Estimates, from a fitted model

Columns: ML-estimated band gap energy [eV]; ML-estimated hardness H [GPa]; ML-estimated bulk modulus K [GPa]
Zn₀.₂₆Cd₀.₇₄S 2.64, 1.4, 64
CoGa₀.₆₇Ni₀.₃₃O₂ (R3̄m, no. 166) 2.56, 7.2, 183
HoBr₀.₀₃Cl₀.₉₇O (P4/nmm, no. 129) 5.90, 2.9, 81
SrNa4(BO3)2 5.09, 3.6, 59
Tb(AgS)₃ 1.72, 1.2, 62
Sr0.75Ba0.25Br2 (Pnnm) 6.10, 0.46, 25.0
KTa₃O₈ 4.08, 8, 108
Te₀.₃Se₀.₇O₃ 3.42, 2.9, 22.0
EuHgHfS₄ 1.91, 2.1, 59
NaIn₂AgSe₄ 1.52, 1.3, 36.7
BaLi2SiS4 (I-42m) 4.23, 2.9, 45.5
Ag₂SnPdSe₄ 0.76, 1.4, 43.4
Al4H2O9Sr2 6.23, 7.6, 96
Fe3SbS3Br6 1.60, 1.3, 16.9
GeSb₂Zn 0.54, 4.0, 57
Dy₁.₈₅Sc₀.₁₅O₃ 5.20, 8, 153
CuIn₀.₁Ga₀.₉S₁.₈₈Se₀.₁₂ 2.25, 3.9, 85
Na2EuBeSb2 (Pmc21) 0.77, 2.6, 30.3
HgCr₀.₂W₀.₈O₄ 3.32, 3.3, 83
FeC₂Se₂N₂ 3.00, 2.4, 21.0
Cd0.5Hg0.5S 1.60, 1.0, 56
PrSc₀.₉₅Ga₀.₀₅O₃ 5.63, 9, 174
CaTi₃MnSnO₁₁ 2.30, 9, 182
TlCr0.97Sc0.03Se2 0.45, 1.7, 50
Na₂Zn₂Te₃ 2.15, 1.0, 26.2
BaAgKGeSe₄ 1.99, 1.6, 27.9
K2TiSiSe5 1.41, 1.8, 20.3
Ga₀.₁₄In₀.₈₆N 1.18, 8, 136
LaCu2AgB2F14 3.89, 3.3, 42.3
Ba7Sb3O2 0.95, 2.2, 38.5
Ho₀.₇₅Sm₀.₂₅Ni₀.₉₂Sb 0.15, 5.5, 97
Ga₀.₇₉Hg₀.₂₁Sb₀.₉Te₀.₁ 0.40, 3.1, 57